Learned estimates of DFT results for known or invented materials (not first-principles results).

zinc in cobalt at 800 K
functional: ML-r2SCAN
grain-boundary segregation free energy ΔG_seg: -0.2 eV

indium in nickel at 650 K
functional: ML-r2SCAN
grain-boundary segregation free energy ΔG_seg: -0.7 eV